ML estimates for real and hypothetical materials

Formula  Space group  Theory  Static k value
orthorhombic KSnI3  Pnma  ML-r2SCAN and r2SCAN+rVV10  18.8
AcSiNbO6  P21/c  ML-PBE0  16.8
Ba3Sr3Nb4N4O10  Cm  ML-r2SCANh  55.7
trigonal BaLi2Ga16As15I5  P3m1  ML-r2SCAN+D4  13.1
RbVP2S7  C2  ML-r2SCAN+rVV10 and HSE06  10.1
triclinic Sr2SnBi2Si3O12  P-1  ML-DFT-r2SCAN  16.4
triclinic NaHfGaCu2O5  P-1  ML-DFT-r2SCAN  12.3
monoclinic C7H5NO5Sr  C2  ML-DFT-r2SCAN  5.39
hexagonal BaThN2  P63/mmc  ML-DFT-r2SCAN  63.3
rhombohedral Rb3LiBr4  R-3c  ML-r2SCAN and r2SCAN+rVV10  5.72
rhombohedral Sr4Co3O10  R-3m  ML-DFT-r2SCAN  22.2
orthorhombic AsPO5  P212121  ML-DFT-r2SCAN  7.6
orthorhombic Sr4Cu3Ag8F21  Fmm2  ML-r2SCAN+U and HSE06  10.7
KTeF5  Pnma  ML-DFT-r2SCAN  5.83
trigonal Hf2N2S  P-3m1  ML-DFT-r2SCAN  22.0
orthorhombic K2Zn4Mn2Si4O15  Imm2  ML-r2SCAN+U and HSE06  7.3
LaGaAlN3  Cc  ML-DFT-r2SCAN  17.3
triclinic Cs2VBi4O6F7  P-1  ML-r2SCAN and HSE06  22.2
orthorhombic CsNbO2F2  Cmc21  ML-r2SCAN+rVV10  16.8
monoclinic Fr2KYF6  C2/m  ML-DFT-r2SCAN  9.0
orthorhombic Rb4ZrS5  Pnma  ML-DFT-r2SCAN  7.3
tetragonal FeSi2SnO7  P4/nnc  ML-DFT-r2SCAN  8.9
monoclinic NaLiMg2Tl2Se6  Cm  ML-DFT-r2SCAN  11.3
cubic Cs8SnSb4  Fd-3m  ML-r2SCAN and r2SCAN+rVV10  10.0